Estimated by a model fitted to DFT

According to ML-estimated HSE06, the complex formed by arsenic at the aluminum position and zirconium at the aluminum position in α-aluminium oxide (R-3c) has a binding energy E_b (positive if bound) for neutral defects of 1.27 eV.